Estimates, from a fitted model

# ML-estimated index n; ML-estimated bulk modulus [GPa]; ML-estimated band gap [eV]; ML-estimated optical dielectric constant
Na4Tm2MoO8 = 1.9 79 3.1 3.50
Rb2Fe2S3O12 = 1.6 42 3.3 2.69
K2RbSnF5 [#127] = 1.5 23 5.2 2.29
BaCa2O3 = 1.9 100 5.5 3.60
Rb2Mn2Se3O12 = 1.7 36 2.9 2.99
Ba6Co3W7Se6S20 = 2.8 43 1.0 7.3
Al3CrO6 = 1.9 230 4.2 3.47
SrTiSi3O9 = 1.7 120 4.4 3.00
LiI0.7Cl0.3 = 1.9 23 6.3 3.49
(NH4)2PtCl4 = 1.8 17 2.6 3.08
Rh2Se3 = 4.9 120 0.53 23.1
S0.736Se0.184As = 2.9 13 2.0 7.5
Bi2Te1.6713Se0.1857S1.142 = 5.4 39 0.29 22.9
FePbSbO6 = 2.4 170 1.8 5.3
BeTlSiFeO5 = 2.0 90 2.4 3.76
Ca3Mo2(GeO4)3 = 1.9 130 2.4 3.55